Surrogate-model predictions

The 0 state of the Bi_C-V_C pair in 3C-SiC was studied in ML-estimated HSE06, where its energy barrier for diffusion (excluding formation) equals 5.97 eV.